ML estimates for possibly hypothetical materials (not first-principles results)

According to ML-r²SCAN, the Mg$_{3}$Hf/a-SiO$_{2}$ interface (remark: a learned potential made the glass; this method failed a lab check) has an eWF of 3.31 eV.

According to ML-r²SCAN, Ru3Ti on amorphous ZrO2 with 2 O/nm² between them (remark: a learned potential made the glass; this method failed a lab check) has an eWF of 4.30 eV.